Approximate values: calculated results with some random noise added.

According to approximate PBE0, the (+1/0) donor level above the valence band for a zirconium dopant on an aluminum site (ZrAl) in aluminium nitride (AlN) equals 5.38 eV.
For the oxygen-hydrogen pair (Oᵢ–Hᵢ) in monoclinic zirconium(IV) oxide (P2₁/c), the approximate r²SCAN (-1/-3) transition level above the valence band is 4.14 eV.
Note that the approximate r²SCAN (-1/-2) double acceptor level above the valence band for the vacancy-silicon pair (VB–SiB) in zinc-blende boron monoarsenide is 0.75 eV.
The approximate r²SCAN data give the (-1/-2) double acceptor level above the valence band for the cadmium-cadmium pair (CdGa–CdGa) in gallium monophosphide (GaP) as 0.80 eV.
For reference, the approximate PBE0 (-1/-3) transition level above the valence band for the hydrogen-magnesium pair (Hᵢ–Mg(Zr)) in m-zirconium(IV) oxide is 4.83 eV.
The approximate PBE0 result for the (0/-1) acceptor level above the valence band of the zirconium-hafnium pair (ZrSi–HfSi) in α-quartz silicon(IV) oxide is 7.25 eV.
In this work, the (-1/-3) transition level above the valence band for the magnesium-gallium pair (MgAl–GaAl) in corundum (aluminum(III) oxide) (remark: some electrons of Ga_Al–Mg_Al(-3) may be the host's own) at the approximate HSE06 level is about 8.19 eV.
Method: approximate HSE06; property: (+1/0) donor level above the valence band; structure: Mg on Si's site next to interstitial H in α-quartz SiO2 (P3221) (remark: the host may rearrange around Mg_Si–H_i(+1)); value: 1.55 eV.
With approximate PBE0, the (0/-2) transition level above the valence band for the fluorine-calcium pair (FO–CaAl) in sapphire (aluminum(III) oxide) is 7.89 eV.
